formula, symmetry, case, method, remark, defect formation energy at the valence band maximum (q = 0) [eV]
CaSr2As2, "P-3m1, no. 164", "Co substituting for Sr, in the growth environment that most promotes this defect", ML-r²SCAN+rVV10 with HSE06 band edges, further charges may be stable, 1.87
Li2Ag4Sn3Mo3Se12, "I4mm, no. 107", "Mo vacancy, in the growth environment that most promotes this defect", ML-r²SCAN+rVV10 with HSE06 band edges, further charges may be stable, 1.81
Ag2CdGeTe3O, "Cm, no. 8", "Sb substituting for Ge, in the growth environment that most promotes this defect", ML-r²SCAN+rVV10 with HSE06 band edges, further charges may be stable, 1.17
AlVO4 (aluminium orthovanadate), "P-1, no. 2", "Si substituting for Al, in the growth environment that most promotes this defect", ML-r²SCAN with HSE06 band edges, further charges may be stable, 1.64
CuBS2, I-42d, "Ag on B's site, in the growth that favours it most", ML-r²SCAN with HSE06 band edges, further charges may be stable, 2.64
zircon-type lanthanum(III) phosphate, -, "Yb substituting for La, in the growth environment that most promotes this defect", ML-r²SCAN with HSE06 band edges, further charges may be stable, 0.68
BaAuSF, Cmme, "O on S's site, in the growth that favours it most", ML-r²SCAN with HSE06 band edges, further charges may be stable, 1.70
FrLa2AgS4, "Cmcm, no. 63", "Sr substituting for Ag, in the growth environment that most promotes this defect", ML-r²SCAN+rVV10 with HSE06 band edges, further charges may be stable, 2.93